compound & symmetry & method & net moment [μB/atom] \\
\hline
ScCrI6 & P-31c & ML-r2SCAN+U+rVV10 & 0.001 \\
RbUO$_3$ & R3c & ML-r2SCAN+U & 0.000 \\